Estimated by a model fitted to DFT

At the surrogate HSE06 level, the iodine–vacancy pair moving on the silicon sublattice in 4H-SiC (charge state -2) shows a migration barrier of 3.9 eV.
At the surrogate r2SCAN level, diffusion of interstitial vanadium in monoclinic ZrO₂ (charge state +4) shows a migration barrier of 2.18 eV.
According to surrogate HSE06, Ti migration by the interstitial mechanism in AlN (P63mc) (wurtzite, charge +4) has a migration barrier of 2.07 eV.
According to ML-HSE06, diffusion of interstitial tellurium in bixbyite Y₂O₃ (charge state +4) has a migration barrier of 2.23 eV.
According to ML-predicted r2SCAN, diffusion of interstitial magnesium in zinc-blende ZnTe (charge state +2) has a migration barrier of 0.72 eV.
According to estimated r2SCAN, vanadium migration by the interstitial mechanism in HfO2 (P21/c) (monoclinic, charge +5) has a migration barrier of 2.17 eV.
At the ML-predicted r2SCAN level, diffusion of interstitial ruthenium in diamond-cubic Ge (charge state 0) shows a migration barrier of 0.74 eV.